Approximate values from a learned model for possibly hypothetical materials (not calculations).

We ran ML-r²SCAN shifted to the HSE06 gap on pyrochlore calcium pyroantimonate and found that its predicted onset above band gap is 0.608 eV.